Machine-learning estimates, not calculations

{"compound": "wurtzite GaN", "system": "Zn on Ga's site next to interstitial Ni", "method": "estimated HSE06", "defect-pair binding energy for Zn_Ga(-1) + Ni_i(0) → Zn_Ga–Ni_i(-1) [eV]": 0.34}
{"compound": "β-Si3N4", "system": "C on N's site next to Li on Si's site", "method": "estimated HSE06", "remark": "shallow levels aren't counted", "-3/-4 ionization level above the VBM [eV]": 4.47}
{"compound": "wurtzite AlN", "space_group": "P63mc", "system": "nearest-neighbor pair of indium replacing an aluminum atom and iron substituting for aluminum", "method": "estimated HSE06", "defect-pair binding energy for Fe_Al(+1) + In_Al(0) → Fe_Al–In_Al(+1) [eV]": 0.04}
{"compound": "monoclinic HfO2", "system": "boron substituting for hafnium next to an Y_Hf substitution", "method": "ML-HSE06", "remark": "shallow levels aren't counted", "distance of the -2/-3 level below the conduction band [eV]": 0.12}
{"compound": "SiGe, ordered as zinc blende (the real alloy is random)", "system": "nearest-neighbor pair of an extra, interstitial Si atom and an O interstitial", "method": "ML-predicted HSE06", "remark": "shallow levels aren't counted", "energy of the +2/0 transition above the valence band top [eV]": 0.54}
{"compound": "rutile SnO2", "system": "interstitial K adjacent to La substituting for Sn", "method": "surrogate HSE06", "binding energy (positive if they attract) (between neutral defects) [eV]": 2.71}
{"compound": "CuAu-I ordered InGaAs2", "space_group": "P-4m2", "system": "Li occupying one In site immediately neighbouring the Cl_i defect, an ordered alloy", "method": "estimated HSE06", "remark": "shallow levels aren't counted", "0/-1 charge-state transition energy above the VBM [eV]": 0.12}
{"compound": "rhombohedral LaAlO3", "system": "-2 state of interstitially diffusing Ge", "method": "surrogate r2SCAN", "migration barrier [eV]": 1.17}
{"compound": "alpha-Al2O3", "space_group": "R-3c", "system": "nearest-neighbour pair of Ti substituting for Al and interstitial Ni", "method": "ML-estimated HSE06", "remark": "shallow levels aren't counted", "ε(+3/+2) above the valence band maximum [eV]": 2.2}
{"compound": "monoclinic ZrO2", "space_group": "P21/c", "system": "P on O's site next to interstitial Cu", "method": "ML-HSE06", "pair binding energy at total charge +6 [eV]": -0.25}
{"compound": "2H-WSe2", "system": "Li_W substitution next to molybdenum substituting for tungsten", "method": "estimated HSE06", "binding energy of the neutral pair [eV]": 0.12}
{"compound": "zinc-blende GaP", "system": "oxygen in place of one phosphorus atom next to antimony at a gallium site", "method": "ML-predicted HSE06", "complex binding energy, O_P(-1) + Sb_Ga(0) → O_P–Sb_Ga(-1) [eV]": 1.33}